Machine-learning estimates, not calculations

We ran estimated HSE06 on a complex of gallium-site cadmium and a beryllium interstitial in zinc-blende GaP (remark: shallow levels aren't counted) and found that its transition level above valence band (+1/-1) is 1.72 eV.
When a complex of a substitutional germanium atom and a beryllium interstitial in diamond cubic Si is calculated with ML-predicted HSE06, the binding energy (positive if they attract) (between neutral defects) is 0.09 eV.
When S on C's site next to interstitial N in C in Fd-3m is calculated with estimated HSE06 (remark: shallow levels aren't counted), the transition level above valence band (+1/0) is 3.53 eV.
When a complex of gallium-site silver and nitrogen-site phosphorus in wurtzite GaN in P6_3mc is calculated with ML-predicted HSE06, the binding energy (positive if they attract) (between neutral defects) is 1.04 eV.